Ca2ZnPd3 (space group R-3m), (10-14) surface by ML-r2SCAN -> WF 3.18 eV
Y6Bi5Te7 (space group C222) by ML-r2SCAN+rVV10 -> modulus of rigidity 33.8 GPa
BiCuMgS3 (space group P21/m), (001) surface by ML-r2SCAN -> surface energy per unit area 0.31 J m⁻²
Y3ReN3 (space group P63/m) by ML-r2SCAN -> bulk modulus B_0 147 GPa
NaInCl4 (space group P212121) by ML-r2SCAN and r2SCAN+rVV10 -> low-frequency dielectric constant 6.41
Ta3S2 (010) on AlP (110) by ML-r2SCAN+rVV10 with HSE06 band edges (remark: this method failed a lab check) -> n-type Schottky barrier height 0.92 eV
Zn2CuB6 (space group Pbam), neutral Zn vacancy, Zn-rich by ML-r2SCAN -> E_f 0.25 eV
Ta4TiNb3Mo3W (space group P-1) by ML-r2SCAN, from the Fermi surface -> mean plasma frequency 5.58 eV
SrTiO3 (110)/BaSnO3 (110) interface, fit 2 by ML-r2SCAN+rVV10 with HSE06 band edges -> valence-band offset (SrTiO3 minus BaSnO3) 0.43 eV
Sc10BiSb5As4 (space group P-4m2) by ML-r2SCAN+D4 -> E_f -1.24 eV/atom
monolayer ZrS2 on PtTe by ML-r2SCAN+rVV10 with HSE06 band edges (remark: this method failed a lab check) -> n-type Schottky barrier height 0.29 eV
ScHf2N3 (space group P-3m1), (10-12) surface by ML-r2SCAN -> S adsorption energy (r2SCAN) -1.96 eV